RhCoCa4 in No. 12 by ML-r2SCAN meta-GGA → stiffness matrix element C66 15.6 GPa